# Output of a DFT surrogate for possibly hypothetical materials

At the ML-r2SCAN level, rhombohedral Ba4GeIr3O12 (space group R-3m) shows a ħω_p of 0.71 eV.
At the ML-r2SCAN+rVV10 level, the tetragonal K2PtCl4(100)/tetragonal InPS4(100) interface (remark: this method failed a lab check) shows a work of separation W_sep of 0.12 J m⁻².
At the ML-r2SCAN+D3 level, amorphous As32Ge33S9Se26 (remark: a learned potential made the glass) shows a formation energy per atom of -0.04 eV atom⁻¹.
According to ML-r2SCAN, a-In2O3-Ga2O3-ZrO2 (molar ratio 32.8:27.2:40) (remark: a learned potential made the glass) has a static relative permittivity of 16.3.
At the ML-r2SCAN level, the (010) surface of YAl2 (space group Cmmm) shows a surface energy γ of 1.25 J m⁻².
At the ML-r2SCAN level, trigonal Ba3ZnTe2O9 (space group P-3m1) shows a shear modulus G of 66 GPa.
According to ML-r2SCAN, monoclinic CaSiPIr3 (space group Pm) has a ħω_p of 3.50 eV.
According to ML-r2SCAN, a-Al2O3 covered by largely disordered Hf3Ru (remark: a learned potential made the glass) has an unrelaxed work of separation of 4.13 J m⁻².